Estimated by a model fitted to DFT

Cmc21 Si2N2O(110) on Pnnm RuAs2(010) by surrogate r2SCAN+rVV10 → work of separation 1.1 J/m^2
ThNi₂ (0001)/Rb₂PtS₂ (011) junction by surrogate r2SCAN+rVV10 (remark: this method failed a lab check: work of separation) → work of separation 1.2 J/m^2
PtTe (0001)/AuSn₄ (010) junction by surrogate r2SCAN+rVV10 → work of separation 0.5 J/m^2
Pb (100)/K₂PtS₂ (001) junction by surrogate r2SCAN+rVV10 (remark: this method failed a lab check: work of separation) → work of separation 0.4 J/m^2
Rh (111)/PtIn₂ (111) junction by surrogate r2SCAN+rVV10 → work of separation 2.7 J/m^2
Pb(111) on TiO2(100) (rutile structure) by surrogate r2SCAN+rVV10 (remark: this method failed a lab check: a work of adhesion's change between two substrates) → work of separation 0.5 J/m^2
Co₂MnSn (110)/tetragonal PbTiO₃ (100) junction by surrogate r2SCAN+rVV10 (remark: this method failed a lab check: work of separation) → work of separation 1.7 J/m^2
Fd-3m YRh2(110) on C2/c Ta2O5(100) by surrogate r2SCAN+rVV10 (remark: this method failed a lab check: work of separation) → work of separation 2.1 J/m^2
P4/mmm CuAu(101) on P63/mmc Ru2B3(10-12) by surrogate r2SCAN+rVV10 → work of separation 3.3 J/m^2
Ti₂AlC (0001)/HoRh (111) junction by surrogate r2SCAN+rVV10 → work of separation 3.9 J/m^2
ZrTe (101̄1)/cubic CdSe (110) junction by surrogate r2SCAN+rVV10 (remark: this method failed a lab check: work of separation) → work of separation 1.5 J/m^2
Co₂FeSi (111)/NiAl (110) junction by surrogate r2SCAN+rVV10 → work of separation 3.8 J/m^2